Estimates, from a fitted model

For each compound: ML-estimated direct gap [electronvolts]; ML-estimated fundamental gap [eV]; ML-estimated electronic dielectric constant
CsSrTbSe3: 3.18, 2.93, 4.84
SiAgS3: 3.02, 2.64, 5.4
GaBi0.05P0.95 (space group F-43m, cubic): 2.07, 2.02, 9.6
H2Se: 4.05, 4.24, 3.33
GeS0.12Se0.88: 1.25, 1.21, 13.3
Mg3PN: 2.17, 1.61, 7.8
Si0.046As0.0945Ge0.8505Sn0.009: 0.89, 0.73, 16.8
Li2Eu3Sn2O8: 2.12, 2.21, 4.19
ZrNF (zirconium nitride fluoride): 3.60, 3.14, 5.2